Surrogate-model predictions for real and hypothetical materials (not simulated directly):

Calculations on the Pt2Ga3/CdSe(10-10) contact with ML-r2SCAN with HSE06 band edges (remark: this method failed a lab check) yield an n-type barrier height of 0.02 eV.
With ML-r2SCAN+rVV10, we obtain for ZnThBr6 (2L) (remark: this method failed a lab check) a work of adhesion (W_ad) of 0.274 J m-2.
Calculations on Cs2TlMoF6 (space group R3) with ML-r2SCAN+U yield a m_e* of 0.83 mₑ.
Calculations on a dilute Ti solute in Rh (space group I-43m) with ML-r2SCAN meta-GGA yield a solution enthalpy referenced to the pure solute element of -2.77 eV.